ML estimates

| compound | symmetry | method | bulk modulus divided by modulus of rigidity |
|---|---|---|---|
| SmZn2 | Fd-3m | ML-r2SCAN | 2.13 |
| C6Mo2S13Si3Ti12 | P-6m2 | ML-r2SCAN | 1.40 |
| Co2GaTa5 | I4/mcm | ML-r2SCAN | 2.29 |
| Al3Ge3IO12Rb4 | Cmmm | ML-r2SCAN | 2.08 |
| Cu3Te2Se | Imm2 | ML-r²SCAN+rVV10 | 6.15 |
| O9PdSn2Sr3 | P-3m1 | ML-r2SCAN | 1.78 |
| AuPt4Sc5 | P4/mmm | ML-r2SCAN | 3.27 |
| In2Ir3Sc | P1 | ML-r2SCAN | 2.54 |
| IrSi3Tb | I4mm | ML-r2SCAN | 2.10 |
| CoMgMnO6Sn | P4mm | ML-r2SCAN | 2.22 |
| Hf6Ni2RhSi9 | P2/c | ML-r2SCAN | 1.75 |
| Co3In5Sr3Zn10 | P4/mmm | ML-r2SCAN | 2.25 |